Machine-learning estimates, not calculations

ML-r2SCAN+rVV10 gives Pnma TiSi(001) on Pm-3m Ni3Si(110) a work of separation of 4.01 J/m². ML-r2SCAN+rVV10 predicts that orthorhombic scandium monosilicide (111) on top of cubic TbHg(100) has a work of separation of 2.37 J/m². ML-r2SCAN+rVV10 gives Fm-3m Co2MnGa(111) on Fm-3m Ag(110) a work of separation of 2.83 J/m². ML-r2SCAN+rVV10 predicts that Pm-3m ScAl3(111) on Fm-3m Rb2Se(111) (remark: this method failed a lab check: work of separation) has a work of separation of 0.57 J/m². ML-r2SCAN+rVV10 predicts that Pm-3m KMgF3(110) on F-43m InSb(110) has a work of separation of 0.4 J/m². ML-r2SCAN+rVV10 gives NaCl-type neodymium monotelluride (100) on top of tetragonal zirconium monosulfide (001) a work of separation of 0.76 J/m². ML-r2SCAN+rVV10 predicts that Pm-3m NiAl(111) on R-3m NaLuS2(0001) (remark: this method failed a lab check: work of separation) has a work of separation of 1.17 J/m². ML-r2SCAN+rVV10 gives orthorhombic LaRh(010) on top of orthorhombic potassium peroxide (010) (remark: this method failed a lab check: work of separation) a work of separation of 0.82 J/m². ML-r2SCAN+rVV10 gives face-centered cubic gold(100) on top of hexagonal yttrium disilicide (11-20) a work of separation of 2.21 J/m². ML-r2SCAN+rVV10 gives hexagonal molybdenum phosphide (10-10) on top of orthorhombic Ti9Se2(100) a work of separation of 4.28 J/m². ML-r2SCAN+rVV10 predicts that hexagonal titanium(0001) on top of orthorhombic tungsten diphosphide (021) has a work of separation of 4.37 J/m². ML-r2SCAN+rVV10 gives rhombohedral diyttrium carbide (10-14) on top of hexagonal tungsten carbide (10-10) a work of separation of 3.14 J/m².